compound & functional & remark & effective work function [eV] \\
\hline
amorphous Al$_{2}$O$_{3}$–crystalline Mo$_{3}$AlC$_{4}$ interface, interfacial oxygen 4.5 nm⁻² & ML-r²SCAN & a learned potential made the glass; this method failed a lab check & 4.30 \\
amorphous SiO$_{2}$–crystalline ReTi interface & ML-r²SCAN & a learned potential made the glass; this method failed a lab check & 4.04 \\
amorphous HfSiO$_{4}$–TlZr interface & ML-r²SCAN & a learned potential made the glass; this method failed a lab check & 4.05 \\
amorphous HfO$_{2}$–crystalline Al$_{3}$Y interface & ML-r²SCAN & a learned potential made the glass; this method failed a lab check & 3.46 \\
amorphous Al$_{2}$O$_{3}$–crystalline TaAlC$_{2}$ interface, interfacial oxygen 2 nm⁻² & ML-r²SCAN & a learned potential made the glass; this method failed a lab check & 3.77 \\
In3Re on amorphous Al2O3 & ML-r²SCAN & a learned potential made the glass; this method failed a lab check & 4.02 \\
amorphous SiO$_{2}$–Ru$_{3}$C interface & ML-r²SCAN & a learned potential made the glass; this method failed a lab check & 4.39 \\
amorphous HfO$_{2}$–crystalline Nb$_{3}$MoC$_{4}$ interface & ML-r²SCAN & a learned potential made the glass; this method failed a lab check & 4.20 \\
largely disordered W3Mn on amorphous HfO2 & ML-r²SCAN & a learned potential made the glass; this method failed a lab check & 3.99 \\
amorphous ZrO$_{2}$–ZrW interface & ML-r²SCAN & a learned potential made the glass; this method failed a lab check & 3.72 \\
amorphous Al$_{2}$O$_{3}$–largely disordered HfNi interface, interfacial oxygen 7 nm⁻² & ML-r²SCAN & a learned potential made the glass; this method failed a lab check & 3.78 \\
amorphous ZrO$_{2}$–crystalline WMgN$_{2}$ interface & ML-r²SCAN & a learned potential made the glass; this method failed a lab check & 3.76 \\
amorphous ZrO$_{2}$–crystalline WYN$_{2}$ interface & ML-r²SCAN & a learned potential made the glass; this method failed a lab check & 3.63 \\
amorphous Al$_{2}$O$_{3}$–Ti$_{3}$Tl interface & ML-r²SCAN & a learned potential made the glass; this method failed a lab check & 3.86 \\
amorphous HfO$_{2}$–Ru$_{3}$Sr interface, interfacial oxygen 4.5 nm⁻² & ML-r²SCAN & a learned potential made the glass; this method failed a lab check & 3.62 \\
amorphous HfO$_{2}$–HfMn interface & ML-r²SCAN & a learned potential made the glass; this method failed a lab check & 3.55 \\